Approximate values from a learned model for materials that may not exist

## C10H12Br10O8 (space group P-1, #2)
ML-r2SCAN+rVV10 results
volume: 15 Å³/atom